Sn2Na [P6_3/mmc, no. 194], (0001) facet by ML-r²SCAN+rVV10 → surface energy per unit area 0.43 J m⁻²
Bi12TiO20 [I23] by ML-r²SCAN → static relative permittivity 47.7